formula	space group	system	functional	remark	result
AsCsS	R-3	nitrogen substitutional on sulfur	an ML model of the study of a defect (r2SCAN, against HSE06's band edges)	further charges may be stable	formation energy of the defect with the Fermi level at mid-gap, under growth conditions that favour it 3.3 eV
SrS3 (strontium trisulfide)	P-42_1m	missing strontium atom	ML-DFT-HSE06	further charges may be stable	acceptor ionization energy (−/0) 0.4 eV
amorphous Ga16Ge49S35	-	-	ML-r2SCAN+D3	a learned potential made the glass	estimated bandgap without tail states 1.5 eV
amorphous Al74Y16Si10 oxide	-	-	ML-r2SCAN with HSE06's shift	a learned potential made the glass; this method failed a lab check	estimated Tauc gap 6.0 eV
Si0.375Ge0.625/Si0.75Ge0.25 on Ge(110)	-	-	ML-HSE06 + spin-orbit coupling	this method failed a lab check	conduction band offset of Si0.75Ge0.25 with respect to Si0.375Ge0.625 -0.2 eV
EuGeTe3Pd5Au	P63/mmc	-	ML-r2SCAN+rVV10	-	incompressibility 97 GPa
Ni5Ga3 contact on aluminum nitride (000-1)	-	-	ML-r2SCAN with HSE06 band edges	this method failed a lab check	Φ_Bn 3.0 eV
In0.9375Ga0.0625As0.375P0.625/In0.3125Al0.6875As on In0.375Al0.625As(001)	-	-	ML-HSE06 + spin-orbit coupling	this method failed a lab check	conduction band offset of In0.3125Al0.6875As with respect to In0.9375Ga0.0625As0.375P0.625 0.7 eV
ordered Sr0.5Ca0.5P	P-62m	oxygen substitutional on phosphorus	ML-r2SCAN+rVV10 with HSE06 band edges	further charges may be stable	(0/+) defect level above the top of the valence band 0.1 eV
P-3m1 titanium ditelluride (0001) on top of Pm-3m strontium titanate (110)	-	-	ML-r2SCAN+rVV10 with HSE06 band edges	this method failed a lab check	Φ_Bn 1.2 eV
amorphous In0.4Si0.38Zn0.11Mg0.11O1.58	-	-	ML-r2SCAN+rVV10	a learned potential made the glass	density 4.6 g/cm3
BaNb4O6	P4/mmm	-	ML-DFT-HSE06	-	estimated energy band gap 0.0 eV